Learned estimates of DFT results for possibly hypothetical materials

Compound	Space group	System	Theory	Remark	Result
melt-quenched amorphous Sb0.44S0.32Se0.2As0.04	-	-	ML-r²SCAN with HSE06's shift	a learned potential made the glass; this method failed a lab check	estimated Tauc gap 1.24 eV
I-42d AgInSe2(110) on F-43m ScCoBi(110)	-	-	ML-r²SCAN+rVV10	this method failed a lab check	separation work 1.78 J m⁻²
Al2AsSb	I-42d, no. 122	interstitial antimony (Sb(i))	ML-HSE06	further charges may be stable	charge-state transition level (+1/0) referenced to the VBM 0.73 eV
K/AlGaSb2(110) interface	-	-	ML-r²SCAN	-	specific interface energy γi -0.61 J m⁻²
Al0.9375In0.0625N/Zn0.875Mg0.125O heterojunction (substrate: GaN(0001))	-	-	ML-HSE06 + SOC	this method failed a lab check	conduction band offset ΔEc (positive if lower in In0.0625Al0.9375N) -1.19 eV
amorphous Si71Al17Sc12 oxide	-	-	ML-HSE06	a learned potential made the glass	estimated energy gap including band tails 5.76 eV
C20H20Br2ZnN4O2	P-1, no. 2	-	ML-r²SCAN+rVV10	-	modulus of elasticity in shear 5.3 GPa
SiGe/La0.9Tm0.1O1.5 interface	-	-	ML-r²SCAN with hybrid band edges	a learned potential made the glass; this method failed a lab check; 4f levels left out	conduction band offset ΔEc (positive if lower in SiGe) 2.18 eV
TlCl(110) (Pm-3m) grown on Bi2O3(10-1) (P21/c)	-	-	ML-r²SCAN+rVV10	this method failed a lab check	separation work 0.46 J m⁻²
Co2Cu3Ag4Ru3	Immm	-	ML-r²SCAN	-	estimated bandgap energy 0.00 eV
V3Sn(110) (Pm-3n) grown on BaF2(111) (Fm-3m)	-	-	ML-r²SCAN+rVV10	this method failed a lab check	separation work 1.12 J m⁻²
MnSbO3(SeO3)	P3, no. 143	-	ML-r²SCAN+D4	-	estimated bandgap energy 0.56 eV
La3YSc2Se6	P3m1, no. 156	-	ML-HSE06	-	estimated bandgap energy 0.00 eV
melt-quenched amorphous scandium silicon oxynitride (Sc0.51Si0.49O1.004N0.494)	-	-	ML-HSE06	a learned potential made the glass	estimated energy gap including band tails 4.14 eV
BaSnO3(100) (Pm-3m)/InN(0001)A (P63mc) stack	-	-	ML-r²SCAN+rVV10 with HSE06 band edges	-	valence band offset ΔEv (positive if lower in InN) -1.31 eV
Cs2MgS3	Pbcm	(111) surface	ML-r²SCAN+rVV10	-	E_surf 0.32 J m⁻²
CaZrO3/La0.5Y0.5Ga0.25Sc0.75O3 heterojunction (substrate: PbHf0.75Sn0.25O3(001))	-	-	an ML model of a dielectric-dependent hybrid + SOC	this method failed a lab check	valence band offset ΔEv (positive if lower in La0.5Y0.5Ga0.25Sc0.75O3) -0.48 eV
monolayer MoSSe (Se side down) on Ti3C2Cl2	-	-	ML-r²SCAN+rVV10 with HSE06 band edges	this method failed a lab check	electron barrier height 1.00 eV
melt-quenched amorphous aluminum zirconium silicon hafnium oxynitride (Al0.42Zr0.27Si0.26Hf0.05O0.99N0.533)	-	-	ML-r²SCAN+rVV10	a learned potential made the glass	formation energy relative to the pure elements -2.57 eV/atom
SrLu4Cd2O9	C2/m	-	ML-r²SCAN+U+rVV10	-	estimated bandgap energy 2.87 eV
BaYAuTe3	Pnma	-	ML-HSE06+D3	-	clamped-ion dielectric permittivity ε(∞) 8.2
Rb3Ga6Ni5RuAu7 (010) surface	P1, no. 1	-	ML-r²SCAN	-	work function Φ 2.33 eV
Tl3MnO3	P-1, no. 2	-	ML-HSE06	-	clamped-ion dielectric permittivity ε(∞) 6.62
B-ended MgB2(10−14) covered by CuZn(110)	-	-	ML-r²SCAN+rVV10	this method failed a lab check	ideal work of separation (W_sep) 2.16 J m⁻²